Neural-network predictions

| Compound | Method | Remark | Threshold-voltage change (ΔV_TH) [V] |
|---|---|---|---|
| a-SiO₂/a-HfO₂ heterostructure with a ternary oxide interlayer of 75 cation% Mo and 25 cation% Ag | ML-r²SCAN | a learned potential made the glass; this method failed a lab check; the HfO2 is largely crystalline | -0.510 |
| a-SiO₂/a-HfO₂ heterostructure with a ternary oxide interlayer of 50 cation% Ac and 50 cation% P | ML-r²SCAN | a learned potential made the glass; this method failed a lab check; the HfO2 is largely crystalline | -0.501 |
| a-SiO₂/a-HfO₂ heterostructure with a ternary oxide interlayer of 75 cation% Ti and 25 cation% Ca | ML-r²SCAN | a learned potential made the glass; this method failed a lab check; the HfO2 is largely crystalline | -0.266 |
| amorphous SiO2/HfO2 with an oxide layer of 75% In and 25% Cs | ML-r²SCAN | a learned potential made the glass; this method failed a lab check; the HfO2 is largely crystalline | -0.736 |
| amorphous SiO2/HfO2 with an oxide layer of 50% Ga and 50% Na | ML-r²SCAN | a learned potential made the glass; this method failed a lab check; the HfO2 is largely crystalline | -0.855 |
| a-SiO₂/a-HfO₂ heterostructure with a ternary oxide interlayer of 75 cation% Tl and 25 cation% In | ML-r²SCAN | a learned potential made the glass; this method failed a lab check; the HfO2 is largely crystalline | -1.008 |
| a-SiO₂/a-HfO₂ heterostructure with a ternary oxide interlayer of 50 cation% Be and 50 cation% Yb | ML-r²SCAN | a learned potential made the glass; this method failed a lab check; the HfO2 is largely crystalline | -0.139 |
| a-SiO₂/a-HfO₂ heterostructure with a ternary oxide interlayer of 75 cation% Ac and 25 cation% In | ML-r²SCAN | a learned potential made the glass; this method failed a lab check; the HfO2 is largely crystalline | -0.548 |
| a-SiO₂/a-HfO₂ heterostructure with a ternary oxide interlayer of 75 cation% Y and 25 cation% Th | ML-r²SCAN | a learned potential made the glass; this method failed a lab check; the HfO2 is largely crystalline | -0.380 |
| amorphous SiO2/HfO2 with an oxide layer of 50% Lu and 50% W | ML-r²SCAN | a learned potential made the glass; this method failed a lab check; the HfO2 is largely crystalline | -0.099 |
| amorphous SiO2/HfO2 with an oxide layer of 75% Sr and 25% Eu | ML-r²SCAN | a learned potential made the glass; this method failed a lab check; the HfO2 is largely crystalline | -1.008 |
| a-SiO₂/a-HfO₂ heterostructure with a ternary oxide interlayer of 50 cation% Ce and 50 cation% Sc | ML-r²SCAN | a learned potential made the glass; this method failed a lab check; the HfO2 is largely crystalline | -0.382 |
| a-SiO₂/a-HfO₂ heterostructure with a ternary oxide interlayer of 75 cation% In and 25 cation% Yb | ML-r²SCAN | a learned potential made the glass; this method failed a lab check; the HfO2 is largely crystalline | -0.156 |
| a-SiO₂/a-HfO₂ heterostructure with a ternary oxide interlayer of 50 cation% Ge and 50 cation% Tc | ML-r²SCAN | a learned potential made the glass; this method failed a lab check; the HfO2 is largely crystalline | -0.176 |
| a-SiO₂/a-HfO₂ heterostructure with a ternary oxide interlayer of 50 cation% Ga and 50 cation% Nb | ML-r²SCAN | a learned potential made the glass; this method failed a lab check; the HfO2 is largely crystalline | 0.001 |
| a-SiO₂/a-HfO₂ heterostructure with a ternary oxide interlayer of 75 cation% Ga and 25 cation% Ho | ML-r²SCAN | a learned potential made the glass; this method failed a lab check; the HfO2 is largely crystalline | -0.020 |
| a-SiO₂/a-HfO₂ heterostructure with a ternary oxide interlayer of 50 cation% Al and 50 cation% Na | ML-r²SCAN | a learned potential made the glass; this method failed a lab check; the HfO2 is largely crystalline | -0.846 |
| a-SiO₂/a-HfO₂ heterostructure with a ternary oxide interlayer of 75 cation% Y and 25 cation% Po | ML-r²SCAN | a learned potential made the glass; this method failed a lab check; the HfO2 is largely crystalline | -0.684 |
| amorphous SiO2/HfO2 with an oxide layer of 75% Pr and 25% Sr | ML-r²SCAN | a learned potential made the glass; this method failed a lab check; the HfO2 is largely crystalline | -0.798 |
| a-SiO₂/a-HfO₂ heterostructure with a ternary oxide interlayer of 75 cation% Nd and 25 cation% Ge | ML-r²SCAN | a learned potential made the glass; this method failed a lab check; the HfO2 is largely crystalline | -0.460 |
| amorphous SiO2/HfO2 with an oxide layer of Ho, at 10.9×10¹⁴ cations/cm² | ML-r²SCAN | a learned potential made the glass; this method failed a lab check; the HfO2 is largely crystalline | -0.340 |
| amorphous SiO2/HfO2 with an oxide layer of 75% Dy and 25% Sr | ML-r²SCAN | a learned potential made the glass; this method failed a lab check; the HfO2 is largely crystalline | -0.622 |
| a-SiO₂/a-HfO₂ heterostructure with a ternary oxide interlayer of 75 cation% Te and 25 cation% Al | ML-r²SCAN | a learned potential made the glass; this method failed a lab check; the HfO2 is largely crystalline | -0.661 |
| amorphous SiO2/HfO2 with an oxide layer of 50% B and 50% Bi | ML-r²SCAN | a learned potential made the glass; this method failed a lab check; the HfO2 is largely crystalline | -0.603 |
| amorphous SiO2/HfO2 with an oxide layer of Cs, at 3.6×10¹⁴ cations/cm² | ML-r²SCAN | a learned potential made the glass; this method failed a lab check; the HfO2 is largely crystalline | -2.185 |
| a-SiO₂/a-HfO₂ heterostructure with a ternary oxide interlayer of 75 cation% Cs and 25 cation% Pm | ML-r²SCAN | a learned potential made the glass; this method failed a lab check; the HfO2 is largely crystalline | -1.821 |
| amorphous SiO2/HfO2 with an oxide layer of 50% Ce and 50% Te | ML-r²SCAN | a learned potential made the glass; this method failed a lab check; the HfO2 is largely crystalline | -0.630 |
| a-SiO₂/a-HfO₂ heterostructure with a ternary oxide interlayer of 75 cation% V and 25 cation% Ge | ML-r²SCAN | a learned potential made the glass; this method failed a lab check; the HfO2 is largely crystalline | -0.189 |
| a-SiO₂/a-HfO₂ heterostructure with a ternary oxide interlayer of 50 cation% Ga and 50 cation% Ra | ML-r²SCAN | a learned potential made the glass; this method failed a lab check; the HfO2 is largely crystalline | -0.662 |
| a-SiO₂/a-HfO₂ heterostructure with a ternary oxide interlayer of 50 cation% U and 50 cation% Th | ML-r²SCAN | a learned potential made the glass; this method failed a lab check; the HfO2 is largely crystalline | -0.256 |
| a-SiO₂/a-HfO₂ heterostructure with a ternary oxide interlayer of 75 cation% Ga and 25 cation% La | ML-r²SCAN | a learned potential made the glass; this method failed a lab check; the HfO2 is largely crystalline | -0.154 |
| a-SiO₂/a-HfO₂ heterostructure with a ternary oxide interlayer of 75 cation% Ra and 25 cation% Dy | ML-r²SCAN | a learned potential made the glass; this method failed a lab check; the HfO2 is largely crystalline | -0.944 |